Machine-learning estimates, not calculations

According to ML-predicted HSE, Ge_Si–Pd_C in 4H-SiC has a binding energy (positive if they attract) (Ge_Si(0) + Pd_C(-2) → Ge_Si–Pd_C(-2)) of 0.08 eV. According to ML-estimated HSE, C_As–Ti_Ga in ZB GaAs has a binding energy (positive if they attract) (C_As(-1) + Ti_Ga(+1) → C_As–Ti_Ga(0)) of 0.37 eV. At the estimated HSE level, Be_Mg–Be_i in B1 MgO (remark: shallow levels aren't counted) shows a transition level below conduction band (+1/0) of 1.45 eV. At the estimated HSE level, In_Ga–Mn_Ga in zinc-blende GaP shows a binding energy (positive if they attract) (between neutral defects) of 0.1 eV. At the ML-predicted HSE level, B migration by the interstitial mechanism in AlN in P63mc (wurtzite, charge +1) shows a migration barrier of 1.31 eV. At the ML-predicted HSE level, Al migration by the interstitial mechanism in C in Fd-3m (diamond-cubic, charge 0) shows a migration barrier of 1.51 eV. At the surrogate HSE level, F on O's site next to P on O's site in wurtzite ZnO in P63mc (remark: shallow levels aren't counted) shows a transition level above valence band (+2/+1) of 0.63 eV. According to ML-HSE, Cl_O–Ga_Ti in rutile (TiO2) (remark: shallow levels aren't counted) has a transition level above valence band (+4/+2) of 0.44 eV. At the estimated HSE level, P_O–H_i in baddeleyite-type HfO2 (remark: shallow levels aren't counted) shows a transition level above valence band (+6/+4) of 1.65 eV. At the ML-estimated HSE level, Mg_Ga–W_In in InGaZnO4 in P2/m (ordered alloy structure) shows a binding energy (positive if they attract) (between neutral defects) of 2.92 eV. According to ML-estimated HSE, P_Ge–Te_Ge in diamond-cubic Ge in Fd-3m (remark: shallow levels aren't counted) has a transition level above valence band (+2/+1) of 0.15 eV. According to surrogate HSE, Ga_O–Te_O in baddeleyite (ZrO2) has a binding energy (positive if they attract) (Ga_O(-1) + Te_O(0) → Ga_O–Te_O(-1)) of 1.1 eV. According to ML-predicted HSE, Cu_Zn–In_Zn in zinc-blende ZnSe has a binding energy (positive if they attract) (Cu_Zn(0) + In_Zn(+1) → Cu_Zn–In_Zn(+1)) of 0.14 eV. According to ML-predicted HSE, Be_Al–Fe_i in rhombohedral perovskite LaAlO3 (remark: shallow levels aren't counted) has a transition level above valence band (0/-1) of 4.26 eV. According to ML-r²SCAN, interstitial C diffusion in β-Ga2O3 in C2/m (2- charge state) has a migration barrier of 1.53 eV. At the ML-r²SCAN level, interstitial Co diffusion in bixbyite Sc2O3 in Ia-3 (1+ charge state) shows a migration barrier of 1.37 eV.